A fitted model's guesses for materials that may not exist (not first-principles results)

When FeO8Sb2Y (#2) is calculated with ML-r²SCAN+U, the elastic modulus c33 is 292 GPa.

We ran ML-r²SCAN+rVV10 on Ba10Fe4La3 (#139) and found that its elastic modulus c33 is 27 GPa.

We ran ML-r²SCAN on TcNi9Al2 (P4/mmm) and found that its elastic modulus c33 is 286 GPa.

We ran ML-r²SCAN on LaRh2Zn2 (#139) and found that its elastic modulus c33 is 147 GPa.